Formula	Symmetry	System	Method	Remark	Result
V$_7$ZnO$_{16}$ (10-1)	Pm	-	ML-DFT-LDA	-	surface energy σ 0.68 J/m²
AlSnSbTe	R3m	-	ML-r2SCAN+rVV10	-	κ$_L$ (avg., isotopically pure, 300 K, r2SCAN-BTE) 9.5 W m-1 K-1
Y$_2$GdLa$_3$Se$_3$O$_6$	P-1	at 300 kelvin	ML-r2SCAN meta-GGA	-	lattice thermal conductivity κ$_l$ in the absence of isotopic disorder 4.7 W m-1 K-1
Ba$_2$As	R3m	Ba_As + As_Ba antisite pair, charge: 0	ML-r2SCAN meta-GGA	-	total energy change on exchanging the positions of two nearby atoms 3.94 eV
Te$_9$Mo$_{16}$As$_3$	I-43d	-	ML-r2SCAN meta-GGA	-	shear modulus G 27.0 GPa
Pt$_2$AgGe	P6$_3$/mmc	-	ML-r2SCAN+rVV10	-	estimated energy band gap 0.00 eV
In0.9375Ga0.0625As/Hg0.1875Zn0.125Cd0.25Mg0.4375S0.75Se0.25 on GaAs(001)	-	-	ML-HSE06+SOC	this method failed a lab check	hole barrier from In$_{0.9375}$Ga$_{0.0625}$As into Hg$_{0.1875}$Zn$_{0.125}$Cd$_{0.25}$Mg$_{0.4375}$S$_{0.75}$Se$_{0.25}$ 1.62 eV
CdCN$_2$(01-12) [R-3m] covered by Si$_3$Ge(112) [P-4m2] [diamond structure (110)]	-	-	ML-r2SCAN+rVV10	this method failed a lab check	work of separation (WoS) 1.40 J/m²
Mg4ZnO5	C2/m	-	ML-r2SCAN+U and HSE06	-	high-frequency dielectric constant 3.18
Cu$_6$RhNi	Amm2	-	ML-r2SCAN meta-GGA	-	compression modulus 182 GPa
titanium (Ti)	P6$_3$/mmc	dilute-limit Mn incorporation	ML-r2SCAN meta-GGA	-	dissolution energy from the elemental solute 0.12 eV
Cd3ZnTe4	I-42m	Ga on Cd's site, in the growth that favours it most	ML-r2SCAN+rVV10 with HSE06 band edges	further charges may be stable	defect formation energy with E$_F$ halfway between the VBM and CBM 0.16 eV